Machine-learning estimates, not calculations

formula & symmetry & system & functional & remark & result \\
\hline
baddeleyite-type HfO2 & - & Si_Hf-Li_i pair & estimated HSE06 & shallow levels aren't counted & (0/-) level relative to the valence band maximum 4.63 eV \\
diamond cubic Si & Fd-3m & Au on Si's site next to interstitial Cu & estimated HSE06 & - & E_b for Fermi level at the valence band maximum (positive means attraction) 0.31 eV \\
4H-SiC & P6_3mc, hexagonal & B_Si-Se_C pair & ML-estimated HSE06 & shallow levels aren't counted & (+/0) level relative to the valence band maximum 2.98 eV \\
diamond (C) & - & Co_C-F_C pair & ML-HSE06 & shallow levels aren't counted & (+/0) level relative to the valence band maximum 1.69 eV \\
bixbyite Y2O3 & - & N_O-Ti_Y pair & ML-HSE06 & - & E_b for Fermi level at the conduction band minimum (positive means attraction) 0.08 eV \\
Ge & - & substitutional Sb next to an interstitial vanadium atom & ML-estimated HSE06 & - & E_b for Fermi level in the middle of the gap (positive means attraction) -0.12 eV \\
wurtzite GaN & P63mc & Li on Ga's site next to Ta on Ga's site & surrogate HSE06 & - & E_b for (Li_Ga–Ta_Ga)^0 from Li_Ga^2- + Ta_Ga^2+ (positive means attraction) 2.18 eV \\
β-Si3N4 & P63/m & Hf on Si's site next to Te on N's site & estimated HSE06 & - & E_b for neutral pair from neutral constituents (positive means attraction) 1.58 eV \\
ZnGaInO4 & P2/m, monoclinic & Al_Ga-Na_i pair, ordered alloy & estimated HSE06 & - & E_b for Fermi level at the conduction band minimum (positive means attraction) 0.04 eV \\
fluorite CaF2 & - & Ag_Ca-C_F pair & ML-HSE06 & shallow levels aren't counted & (5+/4+) level relative to the valence band maximum 0.19 eV \\
ordered ferroelectric Hf0.5Zr0.5O2 & Pc, monoclinic & B_i migration, +1 charge state & ML-estimated r2SCAN & - & migration barrier 1.28 eV \\
MgO & - & Fe–vacancy pair moving on the Mg sublattice, -1 charge state & ML-HSE06 & - & migration barrier 2.31 eV \\
bixbyite In2O3 & - & Ge_In-Sc_In pair & ML-HSE06 & shallow levels aren't counted & (2+/+) level relative to the valence band maximum 0.24 eV \\
AlN & - & Te–vacancy pair moving on the N sublattice, +2 charge state & ML-r2SCAN & - & migration barrier 4.81 eV \\
low quartz (SiO2) & - & C_O-Ca_Si pair & surrogate HSE06 & shallow levels aren't counted & (-/2-) level relative to the valence band maximum 5.76 eV \\
bixbyite Sc2O3 & Ia-3, cubic & Te–vacancy pair moving on the O sublattice, +2 charge state & ML-estimated HSE06 & - & migration barrier 2.48 eV \\
A-type La2O3 & - & Cr_i-Ni_i pair & estimated HSE06 & - & E_b for Fermi level in the middle of the gap (positive means attraction) 0.19 eV \\
tungstenite (WS2) & P6_3/mmc, hexagonal & C_S-C_S pair & surrogate HSE06 & - & E_b for (C_S–C_S)^2- from C_S^- + C_S^- (positive means attraction) 0.2 eV \\
ZnTe & - & Be_i migration, neutral & ML-predicted HSE06 & - & migration barrier 0.69 eV \\
rutile GeO2 & P4_2/mnm, tetragonal & Al_Ge-Be_Ge pair & ML-estimated HSE06 & - & E_b for (Al_Ge–Be_Ge)^3- from Al_Ge^- + Be_Ge^2- (positive means attraction) -0.74 eV \\
GaAs & - & Zn_Ga-F_i pair & surrogate HSE06 & - & E_b for (Zn_Ga–F_i)^2- from Zn_Ga^- + F_i^- (positive means attraction) -0.35 eV \\
tetragonal ZrO2 & P4_2/nmc, tetragonal & interstitial vanadium diffusion, +1 charge state & estimated r2SCAN & - & migration barrier 2.15 eV \\
zinc-blende Si0.5Ge0.5 & - & W_Si-Va_Si pair, ordered alloy & ML-HSE06 & - & E_b for (W_Si–Va_Si)^+ from W_Si^+ + Va_Si^0 (positive means attraction) 0.93 eV \\
β-Ga2O3 & - & Re_Ga-O_i pair & surrogate HSE06 & - & E_b for (Re_Ga–O_i)^3+ from Re_Ga^3+ + O_i^0 (positive means attraction) 0.38 eV \\